Learned estimates of DFT results for possibly hypothetical materials:

Calculations on a film of Y(0001) on β-gallia-type Al2O3(100) with ML-r2SCAN+rVV10 with HSE06 band edges yield an n-type Schottky barrier of 1.4 eV. With ML-r2SCAN+rVV10 with HSE06 band edges, we obtain for a film of NiAl(110) on YVO4(110) an n-type Schottky barrier of 0.3 eV. With ML-r2SCAN+rVV10 with HSE06 band edges, we obtain for Rh(111) on LaAlO3(10−10) (rhombohedral perovskite structure) an n-type Schottky barrier of 2.4 eV. Calculations on Au(001) on ZnF2(100) (rutile structure) with ML-r2SCAN+rVV10 with HSE06 band edges yield an n-type Schottky barrier of 1.1 eV. Calculations on Pd(111) on SiC(10−10) (4H structure) with ML-r2SCAN+rVV10 with HSE06 band edges yield an n-type Schottky barrier of 1.9 eV. Calculations on a film of Ga(010) on Ta3N5(110) with ML-r2SCAN+rVV10 with HSE06 band edges yield an n-type Schottky barrier of 0.3 eV. With ML-r2SCAN+rVV10 with HSE06 band edges, we obtain for Re(0001) on BeO(10−10) (wurtzite structure) an n-type Schottky barrier of 5.4 eV. With ML-r2SCAN+rVV10 with HSE06 band edges, we obtain for a film of Co(0001) on HfSiO4(100) an n-type Schottky barrier of 2.8 eV. Calculations on a film of Ga(010) on SrHfO3(001) with ML-r2SCAN+rVV10 with HSE06 band edges yield an n-type Schottky barrier of 1.8 eV. Calculations on Nb(110) on YTaO4(010) (M′-fergusonite structure) with ML-r2SCAN+rVV10 with HSE06 band edges yield an n-type Schottky barrier of 1.2 eV. With ML-r2SCAN+rVV10 with HSE06 band edges, we obtain for a film of Al(111) on YAlO3(100) an n-type Schottky barrier of 2.7 eV. With ML-r2SCAN+rVV10 with HSE06 band edges, we obtain for a film of Rh(001) on La2O3(0001) an n-type Schottky barrier of 2.5 eV. With ML-r2SCAN+rVV10 with HSE06 band edges, we obtain for Cr(110) on CuAlO2(01−12) (delafossite structure) an n-type Schottky barrier of 1.7 eV. With ML-r2SCAN+rVV10 with HSE06 band edges, we obtain for a film of Sb(0001) on YPO4(100) an n-type Schottky barrier of 3.7 eV. Calculations on TiN(001) on Li2O(111) (antifluorite structure) with ML-r2SCAN+rVV10 with HSE06 band edges yield an n-type Schottky barrier of 3.3 eV. With ML-r2SCAN+rVV10 with HSE06 band edges, we obtain for a film of Ni(111) on LiYF4(112) an n-type Schottky barrier of 4.2 eV. With ML-r2SCAN+rVV10 with HSE06 band edges, we obtain for a film of CoAl(110) on β-gallia-type Ga2O3(100) an n-type Schottky barrier of 0.3 eV. With ML-r2SCAN+rVV10 with HSE06 band edges, we obtain for a film of V(110) on SrF2(111) an n-type Schottky barrier of 2.4 eV. With ML-r2SCAN+rVV10 with HSE06 band edges, we obtain for a film of Ag(111) on Li2O(110) an n-type Schottky barrier of 3.9 eV. With ML-r2SCAN+rVV10 with HSE06 band edges, we obtain for a film of Rh(111) on Na2O(111) an n-type Schottky barrier of 2.6 eV. With ML-r2SCAN+rVV10 with HSE06 band edges, we obtain for a film of Fe(110) on LaInO3(010) an n-type Schottky barrier of 1.4 eV. With ML-r2SCAN+rVV10 with HSE06 band edges, we obtain for a film of Fe(110) on tetragonal zirconia-type ZrO2(001) an n-type Schottky barrier of 1.3 eV. Calculations on Ti(0001) on Bi2O3(010) (bismite structure) with ML-r2SCAN+rVV10 with HSE06 band edges yield an n-type Schottky barrier of 1.1 eV. Calculations on a film of Pt3Sn(111) on CaWO4(001) with ML-r2SCAN+rVV10 with HSE06 band edges yield an n-type Schottky barrier of 1.6 eV. With ML-r2SCAN+rVV10 with HSE06 band edges, we obtain for Hf(0001) on ZrO2-ended BaZrO3(001) (cubic perovskite structure) an n-type Schottky barrier of 0.6 eV. Calculations on a film of Os(0001) on brookite-type TiO2(110) with ML-r2SCAN+rVV10 with HSE06 band edges yield an n-type Schottky barrier of 0.6 eV. With ML-r2SCAN+rVV10 with HSE06 band edges, we obtain for a film of Rh(001) on YTaO4(010) an n-type Schottky barrier of 1.6 eV. Calculations on AgMg(110) on Al2O3(100) (β-gallia structure) with ML-r2SCAN+rVV10 with HSE06 band edges yield an n-type Schottky barrier of 1.9 eV. With ML-r2SCAN+rVV10 with HSE06 band edges, we obtain for a film of Rh(111) on ScPO4(100) an n-type Schottky barrier of 2.5 eV. With ML-r2SCAN+rVV10 with HSE06 band edges, we obtain for Sb(0001) on V2O5(001) (shcherbinaite structure) an n-type Schottky barrier of 0.5 eV. Calculations on a film of Ag(111) on corundum-type Ga2O3(11−20) with ML-r2SCAN+rVV10 with HSE06 band edges yield an n-type Schottky barrier of 0.6 eV. With ML-r2SCAN+rVV10 with HSE06 band edges, we obtain for Os(0001) on GeO2(101) (rutile structure) an n-type Schottky barrier of 1.0 eV.